{"formula": "Sc4SiS5", "sg": "C2/m", "xc": "ML-r²SCAN+rVV10", "estimated band-gap energy [eV]": 0.00}
{"formula": "ZrNbSe2", "sg": "C2, monoclinic", "xc": "ML-r2SCAN meta-GGA", "estimated band-gap energy [eV]": 0.00}
{"formula": "C16H17ClN4OMo", "sg": "P-1, triclinic", "xc": "ML-r²SCAN+rVV10", "estimated band-gap energy [eV]": 2.31}
{"formula": "Zr4Cu3Ga", "sg": "Pmm2, orthorhombic", "xc": "ML-r2SCAN meta-GGA", "estimated band-gap energy [eV]": 0.00}
{"formula": "Ta5Au", "sg": "Cmmm, orthorhombic", "xc": "ML-GGA-PBEsol", "estimated band-gap energy [eV]": 0.00}
{"formula": "Ag5BiW3Se2S18", "sg": "Immm", "xc": "ML-r2SCAN meta-GGA", "estimated band-gap energy [eV]": 1.22}
{"formula": "Ba3AuGa2", "sg": "C2/c, monoclinic", "xc": "ML-r2SCAN meta-GGA", "estimated band-gap energy [eV]": 0.00}
{"formula": "CsRbPtP2", "sg": "Cmcm, orthorhombic", "xc": "ML-r²SCAN+rVV10", "estimated band-gap energy [eV]": 0.86}
{"formula": "AcSnSbO6", "sg": "P-31c, trigonal", "xc": "ML-TASK", "estimated band-gap energy [eV]": 4.86}
{"formula": "Sr3MoN4", "sg": "C2/c, monoclinic", "xc": "ML-r2SCAN meta-GGA", "estimated band-gap energy [eV]": 2.40}
{"formula": "NdYGa2O6", "sg": "I41/a", "xc": "ML-r2SCAN meta-GGA", "remark": "4f levels left out", "estimated band-gap energy [eV]": 4.22}
{"formula": "Y3Zn2Ni11Hg7", "sg": "P3m1", "xc": "ML-r2SCAN meta-GGA", "estimated band-gap energy [eV]": 0.00}